ML estimates for possibly hypothetical materials:

| compound | space group | functional | Im ε_inter at ħω = 2 eV |
|---|---|---|---|
| Au4ZnSb3 | Pm-3m | ML-DFT-r2SCAN | 25.3 |
| VAgAl2 | I-4m2 | ML-DFT-r2SCAN | 18.5 |
| BaSb2U | C2/m | ML-DFT-r2SCAN | 10.0 |
| ZrTi4Rh | C2/m | ML-DFT-r2SCAN | 26.0 |